Crystal & Space group & Case & Method & Work function φ [eV] \\
\hline
Ca3Al2Sn3 & P63/mcm & (0001) surface & ML-DFT-r2SCAN & 3.44 \\